Surrogate-model predictions

Task: estimate the surrogate r²SCAN result for Be migration by the interstitial mechanism in YF3 (Pnma) (orthorhombic, charge +2).
Answer: migration barrier 0.97 eV

Q: What does estimated HSE06 give for H migration by the interstitial mechanism in MoS2 (P63/mmc) (bulk 2H, charge -1)?
A: The migration barrier is 0.72 eV.

Q: What does ML-estimated HSE06 give for interstitial vanadium diffusion in tetragonal SnO (+2 charge state)?
A: The migration barrier is 0.98 eV.

Task: estimate the ML-predicted HSE06 result for Ta migration by the interstitial mechanism in InGaZnO4 (P2/m) (ordered crystalline, charge +4).
Answer: migration barrier 1.47 eV

Task: estimate the ML-predicted r²SCAN result for C(i) diffusion in orthorhombic Si2N2O (neutral).
Answer: migration barrier 1.93 eV

Task: estimate the surrogate r²SCAN result for V(As)-mediated N(As) diffusion in AlAs (+3 charge state).
Answer: migration barrier 2.21 eV

Task: estimate the ML-HSE06 result for Co(i) diffusion in ZnTe (+1 charge state).
Answer: migration barrier 0.44 eV

Q: What does ML-r²SCAN give for V(Ni)-mediated Ga(Ni) diffusion in fluorite-type NiSi2?
A: The migration barrier is 3.48 eV.

Q: What does ML-predicted r²SCAN give for Hf(i) diffusion in ZnSe (+4 charge state)?
A: The migration barrier is 1.66 eV.

Q: What does ML-predicted r²SCAN give for Mo(i) diffusion in zircon-type HfSiO4 (+1 charge state)?
A: The migration barrier is 0.86 eV.

Task: estimate the estimated HSE06 result for C(i) diffusion in rutile GeO2 (neutral).
Answer: migration barrier 1.72 eV

Task: estimate the ML-HSE06 result for Mg(i) diffusion in 3C-SiC (+2 charge state).
Answer: migration barrier 2.55 eV

Q: What does ML-estimated r²SCAN give for Al(i) diffusion in tetragonal SrTiO3 (+3 charge state)?
A: The migration barrier is 1.22 eV.

Q: What does surrogate HSE06 give for V(As)-mediated Cl(As) diffusion in GaAs (+3 charge state)?
A: The migration barrier is 2.38 eV.

Q: What does ML-predicted r²SCAN give for V(Be)-mediated Fe(Be) diffusion in wurtzite BeO (neutral)?
A: The migration barrier is 2.41 eV.

Q: What does estimated HSE06 give for V(P)-mediated I(P) diffusion in GaP (+3 charge state)?
A: The migration barrier is 2.88 eV.

Q: What does surrogate HSE06 give for Co(i) diffusion in garnet Y3Al5O12 (+2 charge state)?
A: The migration barrier is 0.72 eV.

Q: What does estimated r²SCAN give for Zr(i) diffusion in rhombohedral YOF (+4 charge state)?
A: The migration barrier is 2.55 eV.

Q: What does surrogate r²SCAN give for Pt(i) diffusion in diamond-cubic C (+1 charge state)?
A: The migration barrier is 2.41 eV.

Task: estimate the ML-r²SCAN result for Si(i) diffusion in GaN (neutral).
Answer: migration barrier 1.12 eV

Task: estimate the ML-predicted r²SCAN result for Zr migration by the interstitial mechanism in CdTe (F-43m) (zinc-blende, charge 0).
Answer: migration barrier 0.92 eV

Q: What does ML-HSE06 give for As(i) diffusion in zincblende ZnS (+1 charge state)?
A: The migration barrier is 0.79 eV.

Q: What does ML-predicted r²SCAN give for C migration by the interstitial mechanism in Si (Fd-3m) (diamond-cubic, charge +2)?
A: The migration barrier is 0.77 eV.

Q: What does surrogate r²SCAN give for I(i) diffusion in AlN (+3 charge state)?
A: The migration barrier is 1.97 eV.

Q: What does ML-predicted HSE06 give for V(Zn)-mediated Ti(Zn) diffusion in ZnO (neutral)?
A: The migration barrier is 1.6 eV.

Task: estimate the ML-predicted HSE06 result for As migration by the interstitial mechanism in SiO2 (P3221) (α-quartz, charge +3).
Answer: migration barrier 0.59 eV

Q: What does ML-estimated HSE06 give for Re migration by the interstitial mechanism in BAs (F-43m) (zinc-blende, charge +2)?
A: The migration barrier is 2.29 eV.

Q: What does ML-predicted r²SCAN give for Pd(i) diffusion in hexagonal La2O3 (+3 charge state)?
A: The migration barrier is 1.39 eV.